Values estimated by a neural network for materials that may not exist.

| compound | theory | Schottky barrier Φ_n [eV] |
|---|---|---|
| Sb (0001)/Ta3N5 (110) interface | ML-r²SCAN+rVV10 with HSE06 band edges | 0.56 |